{"formula": "monoclinic V₃SmO₉", "sg": "C2/c, no. 15", "xc": "ML-r²SCAN", "Debye temperature θD from the average phonon frequency [K]": 761}
{"formula": "hexagonal Sc₄CaGe₃O₁₃", "sg": "P6₃, no. 173", "xc": "ML-r²SCAN", "Debye temperature θD from the average phonon frequency [K]": 739}
{"formula": "monoclinic magnesium scandium sulfide (MgSc₂S₄)", "sg": "P2/m, no. 10", "xc": "ML-r²SCAN", "Debye temperature θD from the average phonon frequency [K]": 439}
{"formula": "FrNaHgF6", "sg": "P312", "xc": "ML-r²SCAN", "Debye temperature θD from the average phonon frequency [K]": 377}